Surrogate-model predictions for materials that may not exist (not first-principles results):

1. Sr0.5Pb0.5Zr0.75Hf0.25O3/NaSbO3 on KTaO3(001): an ML model of a dielectric-dependent hybrid + SOC (remark: this method failed a lab check) CBO (second layer relative to the first layer) -2.7 eV
2. a-Lu0.9Be0.1O1.45/GaN: ML-r2SCAN with hybrid band edges (remark: a learned potential made the glass; this method failed a lab check) conduction band offset (insulator relative to the semiconductor) 1.4 eV
3. P63/mmc Ru(10-10) on a P4/nmm PrOI(001) substrate: ML-r2SCAN+rVV10 (remark: this method failed a lab check) work of separation W_sep 0.7 J/m^2
4. amorphous Te65Ta27Bi8 oxide: ML-r2SCAN with HSE06's shift (remark: a learned potential made the glass; this method failed a lab check) estimated Tauc band gap 3.7 eV